Surrogate-model predictions

Q: What does ML-estimated HSE give for an Y substitutional on La complexed with Cr in an interstitial position in rhombohedral lanthanum aluminate [R3̄c] (remark: shallow levels aren't counted)?
A: The transition level above valence band (+1/0) is 4.06 eV.

Q: What does ML-estimated HSE give for a Bi substitutional on Ge complexed with a N substitutional on Si in zincblende SiGe (ordered alloy)?
A: The binding energy (positive if they attract) (Bi_Ge(+1) + N_Si(-1) → Bi_Ge–N_Si(0)) is 1.31 eV.

Q: What does surrogate HSE give for a Na substitutional on Ga complexed with Ni in an interstitial position in α-gallium nitride?
A: The binding energy (positive if they attract) (Na_Ga(-2) + Ni_i(+1) → Na_Ga–Ni_i(-1)) is 1.82 eV.

Q: What does ML-predicted HSE give for Mn in an interstitial position complexed with N in an interstitial position in c-silicon?
A: The binding energy (positive if they attract) (Fermi level at the conduction band's bottom) is 2.19 eV.

Q: What does ML-estimated HSE give for a B substitutional on Si complexed with a Mo substitutional on Si in sinoite (disilicon dinitride oxide)?
A: The binding energy (positive if they attract) (B_Si(-1) + Mo_Si(+1) → B_Si–Mo_Si(0)) is 1.14 eV.

Q: What does ML-estimated HSE give for a B substitutional on Si complexed with an I substitutional on O in α-quartz silica [P3₂21]?
A: The binding energy (positive if they attract) (B_Si(+1) + I_O(+2) → B_Si–I_O(+3)) is 3.1 eV.

Task: estimate the estimated HSE result for Ta diffusing interstitially in indium oxide (In₂O₃) [Ia3̄] (bixbyite, +3 charge state).
Answer: migration barrier 1.78 eV

Q: What does estimated HSE give for substitutional Hf complexed with substitutional N in diamond-cubic germanium?
A: The binding energy (positive if they attract) (Hf_Ge(0) + N_Ge(0) → Hf_Ge–N_Ge(0)) is 1.15 eV.

Q: What does estimated HSE give for a Mg substitutional on Si complexed with Fe in an interstitial position in β-silicon nitride [P6₃/m] (remark: shallow levels aren't counted)?
A: The transition level above valence band (0/-1) is 1.98 eV.

Task: estimate the ML-HSE result for a Ba substitutional on Ti complexed with Li in an interstitial position in rutile titanium dioxide.
Answer: binding energy (positive if they attract) (Fermi level at mid-gap) 0.14 eV

Q: What does surrogate HSE give for a Lu substitutional on Ce complexed with Ni in an interstitial position in cubic ceria (remark: shallow levels aren't counted)?
A: The transition level above valence band (+1/0) is 2.25 eV.

Task: estimate the ML-HSE result for Al on Zr's site next to Be on Zr's site in monoclinic ZrO2 [P21/c].
Answer: binding energy (positive if they attract) (Al_Zr(-1) + Be_Zr(0) → Al_Zr–Be_Zr(-1)) 1.04 eV

Task: estimate the surrogate HSE result for a Sc substitutional on Hf complexed with vanadium in an interstitial position in monoclinic hafnium oxide.
Answer: binding energy (positive if they attract) (between neutral defects) 4.01 eV

Q: What does estimated r²SCAN give for As diffusing interstitially in germanium dioxide (GeO₂) [P3₁21] (α-quartz, +1 charge state)?
A: The migration barrier is 0.94 eV.

Q: What does surrogate r²SCAN give for diffusion of Te-site F via Te vacancies in zinc telluride (ZnTe) [F4̄3m] (zinc-blende, +1 charge state)?
A: The migration barrier is 1.91 eV.

Task: estimate the ML-HSE result for an As substitutional on N complexed with an Y substitutional on B in zincblende boron nitride.
Answer: binding energy (positive if they attract) (As_N(+1) + Y_B(0) → As_N–Y_B(+1)) 0.46 eV

Q: What does ML-predicted r²SCAN give for S diffusing interstitially in calcium fluoride (CaF₂) [Fm3̄m] (fluorite-type, +2 charge state)?
A: The migration barrier is 1.35 eV.

Q: What does estimated r²SCAN give for Mn migration by the interstitial mechanism in SiC [F-43m] (3C, charge 0)?
A: The migration barrier is 2.52 eV.

Task: estimate the surrogate HSE result for a Sb substitutional on Hf complexed with a Zr-on-Hf antisite defect in HZO (HfZrO₄) [Pc] (ordered alloy).
Answer: binding energy (positive if they attract) (Sb_Hf(+1) + Zr_Hf(0) → Sb_Hf–Zr_Hf(+1)) 0.03 eV

Task: estimate the ML-HSE result for an As substitutional on Be complexed with a Ga substitutional on Be in wurtzite beryllium oxide.
Answer: binding energy (positive if they attract) (As_Be(+3) + Ga_Be(+1) → As_Be–Ga_Be(+4)) -2.36 eV

Q: What does ML-estimated HSE give for Ga on Y's site next to interstitial H in cubic Y2O3 [Ia-3]?
A: The binding energy (positive if they attract) (Ga_Y(0) + H_i(-1) → Ga_Y–H_i(-1)) is 0.39 eV.

Q: What does estimated HSE give for a Fe substitutional on Al complexed with a Fe substitutional on Al in α-alumina?
A: The binding energy (positive if they attract) (Fe_Al(0) + Fe_Al(+1) → Fe_Al–Fe_Al(+1)) is 0.25 eV.

Task: estimate the estimated r²SCAN result for Mo diffusing interstitially in tungsten disulfide (WS₂) [P6₃/mmc] (bulk 2H, +1 charge state).
Answer: migration barrier 1.24 eV

Q: What does ML-HSE give for Nb migration by the interstitial mechanism in BAs [F-43m] (zinc-blende, charge +2)?
A: The migration barrier is 3 eV.

Q: What does surrogate HSE give for Cu on Zn's site next to Cu on Zn's site in wurtzite ZnO [P63mc]?
A: The binding energy (positive if they attract) (Fermi level at the conduction band's bottom) is 0.22 eV.

Q: What does estimated HSE give for a C substitutional on Se complexed with a Na substitutional on Zn in cubic zinc selenide (remark: shallow levels aren't counted)?
A: The transition level above valence band (-2/-3) is 1.95 eV.

Task: estimate the ML-HSE result for a Si substitutional on Ga complexed with a Zr substitutional on In in CuAu-I ordered InGaAs₂ [P4̄m2] (ordered alloy).
Answer: binding energy (positive if they attract) (Si_Ga(+1) + Zr_In(+1) → Si_Ga–Zr_In(+2)) -0.27 eV

Q: What does ML-predicted HSE give for a Mn substitutional on Mg complexed with Cu in an interstitial position in B1 magnesium oxide (remark: shallow levels aren't counted)?
A: The transition level above valence band (0/-1) is 6.16 eV.

Task: estimate the estimated HSE result for a Ga vacancy defect complexed with Mn in an interstitial position in 3C-gallium phosphide.
Answer: binding energy (positive if they attract) (between neutral defects) 3.45 eV

Task: estimate the ML-HSE result for an In vacancy defect complexed with vanadium in an interstitial position in zincblende indium phosphide [F4̄3m] (remark: shallow levels aren't counted).
Answer: transition level below conduction band (+1/0) 1.26 eV

Task: estimate the estimated HSE result for Se on As's site next to interstitial Na in zinc-blende GaAs [F-43m].
Answer: binding energy (positive if they attract) (Fermi level at the conduction band's bottom) -0.06 eV

Q: What does ML-predicted HSE give for a Ca substitutional on Zn complexed with F in an interstitial position in IGZO (InGaZnO₄) [P2/m] (ordered alloy) (remark: shallow levels aren't counted)?
A: The transition level above valence band (0/-1) is 0.9 eV.